Surrogate-model predictions

[estimated HSE06] zinc-blende ZnSe, single Zn vacancy next to B occupying one Zn site (remark: shallow levels aren't counted): position of the 0/-1 level above the VBM = 0.4 eV
[ML-predicted HSE06] zinc-blende GaP, antimony replacing a gallium atom next to a V_Ga vacancy (remark: shallow levels aren't counted): thermodynamic charge transition level (+1/0) from the valence band = 0.27 eV
[ML-estimated HSE06] 4H-SiC, interstitial Cu atom adjacent to Mg occupying one Si site (remark: shallow levels aren't counted): thermodynamic +1/0 level above the valence band = 0.29 eV
[ML-HSE06] α-Al2O3, Ca on Al's site next to interstitial N (remark: shallow levels aren't counted): +1/0 level, VBM-referenced = 1.95 eV
[estimated HSE06] hexagonal La2O3, nearest-neighbor pair of an oxygen vacancy and copper on the lanthanum site (remark: shallow levels aren't counted): +1/0 thermodynamic level (from VBM) = 1.66 eV
[ML-predicted HSE06] bulk hexagonal BN, W_B-Co_i complex (remark: shallow levels aren't counted): +1/0 level, VBM-referenced = 3.19 eV
[estimated HSE06] α-quartz SiO2, K_i interstitial beside a Si vacancy (remark: shallow levels aren't counted): transition level above valence band (0/-1) = 3.03 eV
[ML-HSE06] HfZrO4 [Pc], C on Hf's site next to Na on Hf's site, an ordered alloy (remark: shallow levels aren't counted): transition level above valence band (+1/0) = 0.84 eV